Surrogate-model predictions

ML-estimated r2SCAN+rVV10 run on film of Hf5Si3 (0001) on ZrTe5 (010) finished: work per unit area to separate the interface into two free surfaces = 1.95 J m⁻²
ML-estimated r2SCAN+rVV10 run on film of YNi2 (100) on Al (100) finished: work per unit area to separate the interface into two free surfaces = 3.53 J m⁻²
ML-estimated r2SCAN+rVV10 run on film of LiPd (10-10) on B6As (01-12) (remark: this method failed a lab check: work of separation) finished: work per unit area to separate the interface into two free surfaces = 2.87 J m⁻²
ML-estimated r2SCAN+rVV10 run on film of TaIr3 (100) on Pt (111) finished: work per unit area to separate the interface into two free surfaces = 5.88 J m⁻²
ML-estimated r2SCAN+rVV10 run on film of TiN (100) on BaCu4S3 (010) (remark: this method failed a lab check: work of separation) finished: work per unit area to separate the interface into two free surfaces = 0.59 J m⁻²
ML-estimated r2SCAN+rVV10 run on P4/mbm Nb3B2(110) on Fm-3m Ca(110) finished: work per unit area to separate the interface into two free surfaces = 2.4 J m⁻²
ML-estimated r2SCAN+rVV10 run on film of SrIn2O4 (100) on SnSe2 (0001) finished: work per unit area to separate the interface into two free surfaces = 0.38 J m⁻²
ML-estimated r2SCAN+rVV10 run on film of Pd4Se (100) on Gd2BiO2 (001) finished: work per unit area to separate the interface into two free surfaces = 3.46 J m⁻²
ML-estimated r2SCAN+rVV10 run on film of WP2 (021) on MgSiN2 (100) (remark: this method failed a lab check: work of separation) finished: work per unit area to separate the interface into two free surfaces = 1.53 J m⁻²
ML-estimated r2SCAN+rVV10 run on film of Ge2As2Te5 (0001) on V2MoO8 (010) finished: work per unit area to separate the interface into two free surfaces = 0.42 J m⁻²
ML-estimated r2SCAN+rVV10 run on film of Mo2C (101) on Ta2B (101) finished: work per unit area to separate the interface into two free surfaces = 4.88 J m⁻²
ML-estimated r2SCAN+rVV10 run on film of Bi2O2Te (101) on ZnSe (111)A finished: work per unit area to separate the interface into two free surfaces = 0.61 J m⁻²
ML-estimated r2SCAN+rVV10 run on Fm-3m Pd(100) on I4/mcm CuAl2(101) finished: work per unit area to separate the interface into two free surfaces = 4.37 J m⁻²
ML-estimated r2SCAN+rVV10 run on film of Al (110) on AuSn (10-11) finished: work per unit area to separate the interface into two free surfaces = 1.93 J m⁻²
ML-estimated r2SCAN+rVV10 run on film of Ti2N (110) on Ni3C (10-14) finished: work per unit area to separate the interface into two free surfaces = 5.57 J m⁻²
ML-estimated r2SCAN+rVV10 run on film of Tc (0001) on ScTe (10-11) finished: work per unit area to separate the interface into two free surfaces = 2.98 J m⁻²